* Ca3H [P-3m1], (0001) surface: ML-RPBE oxygen adsorption energy calculated with the RPBE functional -2.6 eV
* Al2Au4Sr [#139], (101)-oriented surface: an ML model of the study of adsorption in HSE06+D4 (starting from r2SCAN's structures) E_ads of HCOO (HSE06+D4) -2.6 eV
* PoZr2O6 [#2], (10-1)-oriented surface: ML-RPBE oxygen adsorption energy calculated with the RPBE functional 2.9 eV
* FeWSb2 [#194], (10-14)-oriented surface: ML-r2SCAN hydrogen adsorption energy calculated with the r²SCAN functional -0.6 eV
* ZnCN2 [#166], (10-14)-oriented surface: an ML model of the study of adsorption in HSE06+D4 (starting from r2SCAN's structures) ΔE_O* (HSE06+D4) 2.8 eV
* Rh2NbTe3 [#7], (010)-oriented surface: ML-RPBE oxygen adsorption energy calculated with the RPBE functional 0.8 eV
* FeMn2AsO6 [#14], (001)-oriented surface: an ML model of the study of adsorption in HSE06 (starting from r2SCAN's structures) hydrogen adsorption energy calculated with the HSE06 hybrid functional -0.3 eV
* Zr5Ti5AgSb6Pd [P63/mcm], (10-11) surface: ML-r2SCAN nitrogen adsorption energy calculated with the r²SCAN functional -2.5 eV
* Ag2CuNi [#225], (110)-oriented surface: an ML model of the study of adsorption in HSE06 (starting from r2SCAN's structures) oxygen adsorption energy calculated with the HSE06 hybrid functional 0.9 eV
* ZnGa2S4 [Fd-3m], (100) surface: an ML model of the study of adsorption in HSE06 (starting from r2SCAN+rVV10's structures) adsorption energy E_ads of CO calculated with the HSE06 hybrid functional -0.3 eV
* MgCaSi [#12], (51-1)-oriented surface: ML-RPBE nitrogen adsorption energy calculated with the RPBE functional -0.6 eV
* Rh2CuS4 [#227], (100)-oriented surface: ML-RPBE RPBE-calculated adsorption energy E_ads for OOH 3.9 eV
* NbCeO4 [#14], (011)-oriented surface: an ML model of the study of adsorption in HSE06+D4 (starting from r2SCAN's structures) ΔE_H* (HSE06+D4) 0.0 eV
* CuYbSb [#194], (10-10)-oriented surface: ML-RPBE RPBE-calculated adsorption energy E_ads for CO -1.0 eV
* Zr3Te [#86], (110)-oriented surface: an ML model of the study of adsorption in HSE06 (starting from r2SCAN's structures) hydrogen adsorption energy calculated with the HSE06 hybrid functional -1.1 eV
* NiTe [R-3m], (0001) surface: ML-r2SCAN fluorine adsorption energy calculated with the r²SCAN functional 0.8 eV